Crystal  Symmetry  Functional  Mean linear thermal expansion at 300 K [ppm/K]
TlTeSe2  P-1  ML-r2SCAN+rVV10  24.8
Au3In7  Im-3m  ML-r2SCAN  19.0